Ni (001)/ZnTiO3 (0001)
functional: ML-r2SCAN+rVV10
remark: this method failed a lab check
work of separation (WoS): 1.5 J m⁻²

Os(0001) on MgWO4(−111) (wolframite structure)
functional: ML-r2SCAN+rVV10 with HSE06 band edges
Ec − EF at the interface: 1.1 eV

ZnInAsSe (R3m), P on Se's site
functional: an ML model of the study of a defect (r2SCAN+rVV10, against HSE06's band edges)
remark: further charges may be stable
defect formation enthalpy at mid-gap EF under the growth conditions most favourable to the defect: 0.1 eV

Ca(OH)F (P-6m2)
functional: ML-r2SCAN
clamped-ion dielectric permittivity ε(∞): 2.3